Formula  Space group  Functional  VBM depth below vacuum [eV]
(11-20) Cd2Sc2O5 surface  R3m, no. 160  ML-r²SCAN  5.43